Rough figures, taken from calculations and perturbed at random

baddeleyite-type HfO2, nearest-neighbour pair of La occupying one Hf site and substitutional N on the O site | approximate HSE06 | complex binding energy, La_Hf(-1) + N_O(-1) → La_Hf–N_O(-2) -0.09 eV